Surrogate-model predictions

Compound  Case  Functional  Association energy for (Pd(C)–Sc(C))⁻ formed from Pd(C)⁰ + Sc(C)⁻ (energy released on pairing) [eV]
cubic diamond (C)  Sc–Pd defect pair (Sc(C)–Pd(C))  ML-predicted hybrid DFT (HSE06)  2.42